Machine-learning estimates, not calculations

Calculations on a film of cubic ZrB12(100) on scheelite CaWO4(001) with estimated r2SCAN+rVV10 (remark: this method failed a lab check: work of separation) yield a work of separation per unit area of 1.38 J/m2.
With estimated r2SCAN+rVV10, we obtain for a film of hexagonal NiAs(10-10) on tetragonal Mn2Au(001) a work of separation per unit area of 2.7 J/m2.
Calculations on Fm-3m Au(111) on Fm-3m TbAs(100) with estimated r2SCAN+rVV10 yield a work of separation per unit area of 1.57 J/m2.
Calculations on a film of Ta(110) on NbC(001) (rock salt type) with estimated r2SCAN+rVV10 (remark: this method has passed no lab check, and failed one on pairs that react) yield an interface separation energy of 3.94 J/m2.
Calculations on a film of cubic LaRh2(110) on cubic antiperovskite Ca3PN(110) with estimated r2SCAN+rVV10 (remark: this method failed a lab check: work of separation) yield a work of separation per unit area of 1.93 J/m2.
With estimated r2SCAN+rVV10, we obtain for Pm-3m YPt3(110) on P-3m1 PtSe2(0001) a work of separation per unit area of 1.8 J/m2.
Calculations on Ce(001) on Sn-ended Ti2SnC(0001) (211 MAX structure) with estimated r2SCAN+rVV10 (remark: this method has passed no lab check, and failed one on pairs that react) yield an interface separation energy of 2.81 J/m2.
Calculations on a film of rock-salt InTe(100) on cubic ScSe(100) with estimated r2SCAN+rVV10 yield a work of separation per unit area of 0.76 J/m2.